Calculated results with some random noise added

According to approximate HSE06, Al on Mg's site next to a vacancy of Mg in rock-salt MgO has a position of the +1/0 level above the VBM of 0.66 eV. According to approximate HSE06, the N_P-H_i complex in zinc-blende GaP has a location of ε(+1/0) above the valence band edge of 1.51 eV. At the approximate HSE06 level, Bi on Si's site next to interstitial Si in Si-I shows a thermodynamic 0/-1 level above the valence band of 0.68 eV. At the approximate HSE06 level, the nearest-neighbour pair of the Zn vacancy and one N atom in place of a host O atom in wurtzite ZnO (remark: N_O–v_Zn can rearrange into a lower defect) shows a ε(+1/-2) above the valence band maximum of 1.88 eV. According to approximate HSE06, B occupying one Ge site immediately neighbouring the N-on-Ge substitution in germanium has a location of ε(0/-1) above the valence band edge of 0.79 eV. According to approximate HSE06, the Mg_Hf-W_Hf pair in HfZrO4 (Pc) (an ordered alloy) (remark: some electrons of Mg_Hf–W_Hf(-5) may be the host's own; Mg_Hf–W_Hf(-5) may not be converged; some electrons of Mg_Hf–W_Hf(-6) may be the host's own; Mg_Hf–W_Hf(-6) may not be converged) has a ε(-5/-6) − E_V of 5.35 eV. According to approximate HSE06, an interstitial H atom paired with a vacancy left by a missing O atom at nearest-neighbour distance in cubic Sc2O3 (Ia-3) (remark: the atom fills the vacancy) has an energy of the 0/-1 transition above the valence band top of 4.77 eV. According to approximate HSE06, the first-neighbour pair formed by Cu at a site normally held by Ga and In on the Ga sublattice in zinc-blende GaAs (F-43m) has a -1/-2 thermodynamic level (from VBM) of -0.01 eV. At the approximate HSE06 level, the germanium vacancy in quartz-type GeO2 (remark: v_Ge(-4) may not be converged; v_Ge can rearrange into a lower defect) shows a -2/-4 thermodynamic level (from VBM) of 4.62 eV. At the approximate HSE06 level, a single F atom replacing O directly beside Zr substituting for La in hexagonal La2O3 (remark: a level of F_O–Zr_La(-2) may be missing) shows a position of the -1/-2 level above the VBM of 5.14 eV. At the approximate HSE06 level, an extra O atom between lattice sites in the first coordination shell of substitutional Si on the Hf site in polar orthorhombic HfO2 shows a E(+1/0) − E_VBM of 1.27 eV. At the approximate HSE06 level, a Cl_Te substitution paired with a vacancy on the Te site in ZnTe (F-43m) (remark: the host may rearrange around Cl_Te–v_Te(+1); the host may rearrange around Cl_Te–v_Te(-1)) shows a +1/-1 level relative to the VBM of 1.27 eV. At the approximate HSE06 level, Ti on In's site next to interstitial O in bixbyite In2O3 (Ia-3) shows a location of ε(+1/-1) above the valence band edge of 2.17 eV. At the approximate HSE06 level, Si on the Hf site in HfSiO4 (I41/amd) shows a ε(+1/0) referenced to the valence band edge of 0.69 eV. According to approximate HSE06, Y at a Zr site next to a vacant O site in zircon, ZrSiO4 has a transition level above valence band (+1/-1) of 3.81 eV. At the approximate HSE06 level, an In vacancy in zinc-blende InP (remark: v_In can rearrange into a lower defect) shows a thermodynamic -1/-2 level above the valence band of 0.85 eV.